Output of a DFT surrogate for real and hypothetical materials (not first-principles results):

ML-DFT (r2SCAN) gives Be4As2O9 [P-3c1] a mean lattice thermal conductivity with one isotope of each element at 300 K by the Boltzmann equation in r2SCAN of 22.6 W/(m K). ML-DFT (r2SCAN) predicts that AlInTeO6 [P-31c] (temp. 300 K) has an isotopically pure lattice thermal conductivity of 15.7 W/(m K). ML-DFT (r2SCAN) gives CaCdZn2S4 [I-42m] a mean lattice thermal conductivity with one isotope of each element at 300 K by the Boltzmann equation in r2SCAN of 4.4 W/(m K). ML-DFT (r2SCAN) gives Tl2TcF6 [P-3m1] (at 300 K) an isotopically pure lattice thermal conductivity of 0.60 W/(m K).